Estimated by a model fitted to DFT

ZnTe (zinc telluride), substitutional P impurity at the Zn site next to a substitutional Li impurity at the Zn site; estimated HSE06; binding energy Eb (positive = bound) for (Li(Zn)–P(Zn))[−2] from Li(Zn)[−1] + P(Zn)[−1]: -0.14 eV
α-quartz silicon(IV) oxide, interstitial O next to an interstitial K atom; ML-predicted HSE06 (remark: shallow levels aren't counted); (+2/+1) charge transition level above the VBM: 0 eV
C-type scandium sesquioxide, interstitial Fe atom next to an interstitial Cr atom; ML-HSE06; binding energy Eb (positive = bound) for (Cr(i)–Fe(i))[−2] from Cr(i)[−1] + Fe(i)[−1]: 0.71 eV
CdTe (cadmium(II) telluride), substitutional N impurity at the Te site next to a substitutional In impurity at the Cd site; surrogate HSE06; binding energy Eb (positive = bound) for neutral pair from neutral constituents: 1.99 eV